Surrogate-model predictions

Q: What does estimated r2SCAN+rVV10 give for a Sn(110)/ThNi2(10-10) junction?
A: The work of separation is 3.63 J m⁻².

Q: What does estimated r2SCAN+rVV10 give for a V(100)/NiSb2(101) junction?
A: The work of separation is 2.8 J m⁻².

Task: estimate the estimated r2SCAN+rVV10 result for Zr(0001) on a VB(101) substrate (remark: this method has passed no lab check, and failed one on pairs that react).
Answer: work of separation 4.25 J m⁻²

Task: estimate the estimated r2SCAN+rVV10 result for an IrSi(011)/IrGe(011) junction.
Answer: work of separation 3.78 J m⁻²

Q: What does estimated r2SCAN+rVV10 give for a BaF2(111)/hexagonal Si3N4(0001) junction?
A: The work of separation is 2.43 J m⁻².

Q: What does estimated r2SCAN+rVV10 give for P4/mbm Nb3Si2(100) on P63/mmc BN(0001) (remark: this method failed a lab check: work of separation)?
A: The work of separation is 0.78 J m⁻².

Q: What does estimated r2SCAN+rVV10 give for P42/mnm IrO2(110) on Fm-3m ThGe(100)?
A: The work of separation is 3.5 J m⁻².

Q: What does estimated r2SCAN+rVV10 give for a ScCl3(0001)/Sr3P2O8(0001) junction?
A: The work of separation is 0.23 J m⁻².